ML estimates for known or invented materials (not first-principles results)

At the ML-r2SCAN+rVV10 level, Nb$_{2}$SeS$_{5}$ (space group P$\bar{1}$, #2) shows a κ$_{L}$ (avg., isotopically pure, 300 K, r2SCAN-BTE) of 10.4 W/m·K.
According to ML-r2SCAN+U and HSE06, NaLaMn$_{2}$O$_{6}$ (space group Pmma, #51) has a static dielectric constant of 46.5.
At the ML-r²SCAN level, amorphous SiO$_{2}$ with a Ni$_{3}$Fe overlayer (remark: a learned potential made the glass; this method failed a lab check) shows an EWF of 4.30 eV.
At the ML-r²SCAN level, a (110) slab of Ru$_{2}$SiGe (space group Fm$\bar{3}$m, #225) shows a surface energy per unit area of 1.39 J/m².
According to ML-r2SCAN+rVV10 with HSE06 band edges, Se vacancy in CuInGeSe4 (space group I-4) (remark: further charges may be stable) has a charge-state transition level (0/−) referenced to the VBM of 1.40 eV.
At the ML-r2SCAN+rVV10 level, I4/mmm Pa(101) on Fd-3m C(111), fit 2 (remark: this method failed a lab check) shows a work of separation of 6.35 J/m².
According to ML-r²SCAN, V$_{3}$NiPd$_{4}$ (space group Pmmm, #47) has a formation energy of -0.21 eV per atom.
At the ML-r²SCAN level, a (112) slab of TaIr$_{7}$ (space group P4/mmm, #123) shows a workfunction of 5.30 eV.
At the ML-r²SCAN level, CaGa$_{2}$As$_{2}$ (space group P6$_{3}$/mmc, #194) shows a predicted E$_{gap}$ of 0.24 eV.
At the ML-r²SCAN level, a (0001) slab of Ag$_{3}$Bi$_{3}$SnS$_{8}$ (space group R$\bar{3}$m, #166) shows a surface energy per unit area of 0.26 J/m².
At the ML-HSE06 level, Cs3Y3PuS8 (space group R-3m) shows a predicted E$_{gap}$ of 2.05 eV.
According to ML-HSE06, Ba$_{3}$ZrSi$_{2}$O$_{9}$ (space group Pm, #6) has a predicted E$_{gap}$ of 5.98 eV.
At the ML-HSE06 level, SrCaBe$_{4}$N$_{4}$ (space group P4/mcc, #124) shows a formation energy of -1.09 eV per atom.
At the ML-r2SCAN+rVV10 level, a film of MgBr$_{2}$(0001) on LaSn$_{3}$(100), coincidence cell 3 (remark: this method failed a lab check) shows a work of separation of 0.33 J/m².
At the ML-r2SCAN and r2SCAN+rVV10 level, Be2Zn2TeSe3 (space group P1) shows a static dielectric constant of 8.8.
At the ML-r2SCAN+rVV10 level, bilayer TcO$_{3}$Cl (remark: this method failed a lab check) shows a work of separation of 0.227 J/m².